# ML estimates for real and hypothetical materials

amorphous P0.67Al0.19Bi0.1Nb0.04O2.21 was studied in ML-r2SCAN with HSE06's shift (remark: a learned potential made the glass; this method failed a lab check), where its predicted optical band gap Eg from the Tauc plot equals 5.01 eV. Rh17Zn15 (space group Fm-3m, #225) was studied in ML-r²SCAN, where its predicted Eg equals 0.00 eV. Ga2AsSb (001) contacted by Nb4N5 was studied in ML-r²SCAN, where its γ_int equals 1.52 J/m^2. Within ML-r²SCAN, a CsRa2Nb3O10(1 0 0) slab (space group P4/mmm, #123) is found to have a surface energy per unit area of 0.76 J/m^2. Within ML-r2SCAN+rVV10, melt-quenched amorphous (Y2O3)0.709(WO3)0.222(ZrO2)0.068 (remark: a learned potential made the glass) is found to have an energy of formation from the elements of -3.60 eV/atom. The point defect V_Pt× in Sm3PtHo4 (space group Pmn2_1, #31) (Pt-rich) was studied in ML-r²SCAN, where its ΔEf equals 3.69 eV. LaPtZn (space group P2_1/c, #14) was studied in ML-r²SCAN, where its predicted Eg equals 0.00 eV. the a-SiO2/a-HfO2 interface with Ca–Tc oxide interlayer (cation ratio 75:25) was studied in ML-r²SCAN (remark: a learned potential made the glass; this method failed a lab check; the HfO2 is largely crystalline), where its ΔVT equals -0.674 V.